TmNiIr (Imma), (010) surface | ML-DFT (r2SCAN) | adsorption energy of O by r2SCAN: -2.04 eV
PdPt3 (001) surface (Cmmm) | an ML model of the study of adsorption in HSE06 (starting from r²SCAN's structures) | adsorption energy of OH by HSE06: 0.58 eV
MnCuAl4 (P4/mmm), (001) surface | ML-DFT (r2SCAN) | adsorption energy of H by r2SCAN: -0.38 eV
MgRhSi (111) surface (Pnma) | ML-DFT (r2SCAN) | adsorption energy of H by r2SCAN: -0.50 eV